Approximate values from a learned model for real and hypothetical materials (not first-principles results)

ML-HSE06 with spin–orbit coupling run on Ge0.875Sn0.125/Si0.59375Ge0.40625 heterostructure, pseudomorphic on Ge(001) (remark: this method failed a lab check) finished: barrier height for electrons going from Ge0.875Sn0.125 to Si0.59375Ge0.40625 = -0.36 eV